Estimates for ideal, clean interfaces

ML-estimated r²SCAN+rVV10 gives tetragonal Sn(101) on cubic Ni3Si(100) a work of separation of 3.5 J/m^2. ML-estimated r²SCAN+rVV10 gives P63/mmc Re(10-11) on P63/mmc C(0001) a work of separation of 1 J/m^2. ML-estimated r²SCAN+rVV10 gives tetragonal Mo2N(001) on cubic PbS(100) (remark: this method failed a lab check: work of separation) a work of separation of 1.5 J/m^2. ML-estimated r²SCAN+rVV10 gives an AgMg(110) coating on cubic perovskite-type SrVO3(110) (remark: this method has passed no lab check, and failed one on pairs that react) a work of separation of 1.2 J/m^2. ML-estimated r²SCAN+rVV10 predicts that cubic HfN(100) on monoclinic GdNbO4(110) (remark: this method failed a lab check: work of separation) has a work of separation of 1.6 J/m^2. ML-estimated r²SCAN+rVV10 predicts that P6/mmm LaCu2(0001) on Cmce Ga(100) has a work of separation of 2.5 J/m^2. ML-estimated r²SCAN+rVV10 gives monoclinic Pd7Se2(001) on hexagonal RhTe(10-10) a work of separation of 1.6 J/m^2. ML-estimated r²SCAN+rVV10 gives cubic CoS2(100) on cubic V(100) a work of separation of 4.6 J/m^2. ML-estimated r²SCAN+rVV10 predicts that Cmcm YGe(010) on P63/mmc NiAs(10-11) has a work of separation of 2.5 J/m^2. ML-estimated r²SCAN+rVV10 predicts that Pm-3m NiAl(110) on R-3m RbHoS2(0001) (remark: this method failed a lab check: work of separation) has a work of separation of 0.3 J/m^2. ML-estimated r²SCAN+rVV10 predicts that orthorhombic Gd3GaO6(110) on cubic GaSb(110) has a work of separation of 0.5 J/m^2. ML-estimated r²SCAN+rVV10 predicts that Fm-3m Cu(111) on I4/mmm Na4OI2(001) (remark: this method failed a lab check: work of separation) has a work of separation of 0.4 J/m^2. ML-estimated r²SCAN+rVV10 gives hexagonal WN(10-12) on cubic RuAl(110) a work of separation of 4.4 J/m^2. ML-estimated r²SCAN+rVV10 gives a V(110) coating on β-YF3-type YF3(111) (remark: this method failed a lab check: a work of adhesion's change between two substrates) a work of separation of 1.1 J/m^2. ML-estimated r²SCAN+rVV10 gives cubic RbI(110) on rhombohedral InSe(0001) a work of separation of 0.2 J/m^2. ML-estimated r²SCAN+rVV10 gives cubic ScS(100) on hexagonal Zr(10-10) a work of separation of 1.9 J/m^2.